Estimated by a model fitted to DFT

We ran surrogate r2SCAN on C migration by the vacancy mechanism in InP (F-43m) (zinc-blende, on P's site, paired with a vacancy of P, charge -2) and found that its migration barrier is 2.02 eV. We ran ML-predicted r2SCAN on interstitial Co diffusion in C (Fd-3m) (diamond-cubic, charge +2) and found that its hopping barrier for long-range diffusion is 1.06 eV. We ran ML-estimated HSE06 on migration of interstitial Ge in WSe2 (P63/mmc) (bulk 2H, charge +2) and found that its migration energy is 1.42 eV. We ran ML-r2SCAN on interstitial Au atoms carrying total charge +1 in zinc-blende ZnSe and found that its migration energy is 0.45 eV.